These calculated values have been blurred a little, so none is exact

* 4H-SiC, carbon-site fluorine paired with silicon-site vanadium: approximate DFT-HSE06 (remark: F_C–vanadium_Si(+4) may not be converged) transition level (+4/+3) above E_v 0.4 eV
* alpha-quartz SiO2 (P3221), C_O-Mg_Si complex: approximate HSE06 location of ε(0/-1) above the valence band edge 5.03 eV
* silicon, nearest-neighbor pair of Te in place of one Si atom and a Te_Si substitution: approximate HSE06 transition level above valence band (+1/0) 0.48 eV
* wurtzite GaN, S on the N site next to a F interstitial: approximate HSE06 (remark: the host may rearrange around S_N–F_i(+2)) transition level above valence band (+2/0) 0.48 eV
* litharge-type SnO, substitutional indium on the tin sublattice paired with a vacant tin site: approximate HSE06 -1/-3 thermodynamic level (from VBM) -0.11 eV
* monoclinic HfO2, Hf vacancy beside a Nb atom occupying a Hf site: approximate HSE06 (remark: Nb_Hf–v_Hf(-4) may not be converged; Nb_Hf–v_Hf(-5) may not be converged; Nb_Hf–v_Hf can rearrange into a lower defect; at or just beyond a band edge in HSE06) -4/-5 charge-state transition energy above the VBM 5.66 eV
* bixbyite In2O3, Zn substituting for In with a single N atom replacing O as its nearest neighbour: approximate HSE06 +1/-1 level relative to the VBM 1.89 eV
* Hf0.5Zr0.5O2 in hafnia's polar orthorhombic form, with Hf and Zr in alternate (001) planes, one La atom in place of a host Hf atom as a nearest neighbour of a single O vacancy: approximate HSE06 -2/-3 level relative to the VBM 4.94 eV